These calculated values have been blurred a little, so none is exact

| formula | space group | system | functional | remark | result |
|---|---|---|---|---|---|
| monoclinic HfO<sub>2</sub> | - | Ca<sub>Hf</sub>-H<sub>i</sub> pair | approximate HSE | the host may rearrange around Ca_Hf–H_i(+2); the host may rearrange around Ca_Hf(0) | binding energy E<sub>b</sub> (> 0 is attractive) for (Ca<sub>Hf</sub>-H<sub>i</sub>)<sup>+2</sup> formed from Ca<sub>Hf</sub><sup>0</sup> + H<sub>i</sub><sup>+1</sup> + h⁺ -0.02 eV |
| 2H-WSe<sub>2</sub> | - | N<sub>Se</sub>-Nb<sub>W</sub> pair | approximate HSE | - | (0/−1) defect level above the top of the valence band 0.75 eV |
| 4H-SiC | - | Ge<sub>Si</sub>-S<sub>C</sub> pair | approximate HSE | - | binding energy E<sub>b</sub> (> 0 is attractive) for (Ge<sub>Si</sub>-S<sub>C</sub>)<sup>+1</sup> formed from Ge<sub>Si</sub><sup>0</sup> + S<sub>C</sub><sup>+1</sup> 0.05 eV |
| zinc-blende BN | - | diffusion of the S<sub>N</sub>-V<sub>N</sub> complex, q = +2 | approximate r²SCAN | - | migration barrier for 3D diffusion 7.65 eV |
| orthorhombic NiSi | - | interstitial H diffusion | approximate r²SCAN | - | energy barrier for migration along [0 1 0] 0.76 eV |
| C | Fd-3m | O<sub>C</sub>-P<sub>C</sub> pair | approximate HSE | - | binding energy E<sub>b</sub> (> 0 is attractive) for (O<sub>C</sub>-P<sub>C</sub>)<sup>+1</sup> formed from O<sub>C</sub><sup>0</sup> + P<sub>C</sub><sup>+1</sup> 1.43 eV |
| Si2N2O | Cmc21 | interstitial H next to interstitial H | approximate HSE | - | binding energy E<sub>b</sub> (> 0 is attractive) for (H<sub>i</sub>-H<sub>i</sub>)<sup>+2</sup> formed from H<sub>i</sub><sup>+1</sup> + H<sub>i</sub><sup>+1</sup> -0.41 eV |
| InGaZnO<sub>4</sub> | P2/m | Hf<sub>In</sub>-Sn<sub>Ga</sub> pair, ordered alloy | approximate HSE | Hf_In–Sn_Ga(+2) can rearrange into a lower defect | binding energy E<sub>b</sub> (> 0 is attractive) for n-type limit, E<sub>F</sub> = E<sub>c</sub> 0.19 eV |